Cu₂Th [P6/mmm, hexagonal] was studied in ML-DFT-r2SCAN, where its lattice vibrational free energy at 50 K equals 21 meV atom⁻¹. Within ML-DFT-r2SCAN, CuIrS₄Sn [Imma, orthorhombic] is found to have a lattice vibrational free energy at 50 K of 42 meV atom⁻¹. CdCeF₆ [R-3, rhombohedral] was studied in ML-DFT-r2SCAN, where its lattice vibrational free energy at 50 K equals 40 meV atom⁻¹. Within ML-r²SCAN+U, CrBO5 [C2/c] is found to have a lattice vibrational free energy at 50 K of 95 meV atom⁻¹. Within ML-DFT-r2SCAN, As₆Cu₄Pd₅Si₄ [P-1, triclinic] is found to have a lattice vibrational free energy at 50 K of 34 meV atom⁻¹. Mg₂NbO₆Pt [R3, rhombohedral] was studied in ML-r²SCAN+U, where its lattice vibrational free energy at 50 K equals 69 meV atom⁻¹. Sn3TeSe8 [R-3m] was studied in ML-r²SCAN+rVV10, where its lattice vibrational free energy at 50 K equals 23 meV atom⁻¹. Within ML-DFT-r2SCAN, Ca2Si [Pnma] is found to have a lattice vibrational free energy at 50 K of 32 meV atom⁻¹. Within ML-DFT-r2SCAN, MgNb₃ [Pm-3n, cubic] is found to have a lattice vibrational free energy at 50 K of 32 meV atom⁻¹. Cs2MgCl2F2 [I4/mmm] was studied in ML-r²SCAN+rVV10, where its lattice vibrational free energy at 50 K equals 31 meV atom⁻¹. KMg₃NaO₄ [P-1, triclinic] was studied in ML-DFT-r2SCAN, where its lattice vibrational free energy at 50 K equals 63 meV atom⁻¹. Within ML-DFT-r2SCAN, CoNiSb [F-43m, cubic] is found to have a lattice vibrational free energy at 50 K of 31 meV atom⁻¹. Be₃Co₄La₉Lu₃Si₆Te₂₇ [P-4, tetragonal] was studied in ML-DFT-r2SCAN, where its lattice vibrational free energy at 50 K equals 26 meV atom⁻¹. Within ML-DFT-r2SCAN, Ge₂O₁₂Tb₅ [C2/m, monoclinic] is found to have a lattice vibrational free energy at 50 K of 61 meV atom⁻¹. Within ML-r²SCAN+U, Cl₆Li₃V [P2₁/c, monoclinic] is found to have a lattice vibrational free energy at 50 K of 34 meV atom⁻¹. Within ML-r²SCAN+rVV10, BiLa₃N [P6₃/mmc, hexagonal] is found to have a lattice vibrational free energy at 50 K of 24 meV atom⁻¹. Within ML-r²SCAN+rVV10, InGa2As3 [Cc] is found to have a lattice vibrational free energy at 50 K of 31 meV atom⁻¹. B₄GeMnNb₂Rh₂ [Pnma, orthorhombic] was studied in ML-DFT-r2SCAN, where its lattice vibrational free energy at 50 K equals 62 meV atom⁻¹. B₂HfNiO₆ [Pnn2, orthorhombic] was studied in ML-r²SCAN+U+rVV10, where its lattice vibrational free energy at 50 K equals 100 meV atom⁻¹. Ba₄IrSSe₈Sn [P-4, tetragonal] was studied in ML-r²SCAN+rVV10, where its lattice vibrational free energy at 50 K equals 21 meV atom⁻¹. CdDyLiTe₃ [Cmcm, orthorhombic] was studied in ML-r²SCAN+rVV10, where its lattice vibrational free energy at 50 K equals 20 meV atom⁻¹. Cu₂FeSe₄Sn [Pmn2₁, orthorhombic] was studied in ML-r²SCAN+rVV10, where its lattice vibrational free energy at 50 K equals 26 meV atom⁻¹. Within ML-r²SCAN+U, CdO₃Pd [R-3, rhombohedral] is found to have a lattice vibrational free energy at 50 K of 65 meV atom⁻¹. Cs₃Te₃Y [C2/m, monoclinic] was studied in ML-DFT-r2SCAN, where its lattice vibrational free energy at 50 K equals 10 meV atom⁻¹. Cs₂O₃Pb [Pnma, orthorhombic] was studied in ML-DFT-r2SCAN, where its lattice vibrational free energy at 50 K equals 36 meV atom⁻¹. Ag₂Mg₂Sr [P4/nmm, tetragonal] was studied in ML-DFT-r2SCAN, where its lattice vibrational free energy at 50 K equals 22 meV atom⁻¹. Within ML-DFT-r2SCAN, V2C [P-3m1] is found to have a lattice vibrational free energy at 50 K of 76 meV atom⁻¹. Within ML-DFT-r2SCAN, CaHf2SnS6 [Pmc21] is found to have a lattice vibrational free energy at 50 K of 34 meV atom⁻¹. C₃NSb₃Ti₆Zr₂ [Pm-3, cubic] was studied in ML-DFT-r2SCAN, where its lattice vibrational free energy at 50 K equals 53 meV atom⁻¹. Within ML-DFT-r2SCAN, S₆TmY₃ [P2₁/m, monoclinic] is found to have a lattice vibrational free energy at 50 K of 36 meV atom⁻¹. Within ML-r²SCAN+rVV10, Cs₄La₃S₈Y [R-3m, rhombohedral] is found to have a lattice vibrational free energy at 50 K of 26 meV atom⁻¹. Within ML-DFT-r2SCAN, As₂EuPt₂ [I4/mmm, tetragonal] is found to have a lattice vibrational free energy at 50 K of 19 meV atom⁻¹.